Machine-learning estimates, not calculations

formula	case	theory	E_bind for neutral defects (> 0 is attractive) [eV]
baddeleyite-type hafnia	Na_i–Si_O	estimated HSE	2.8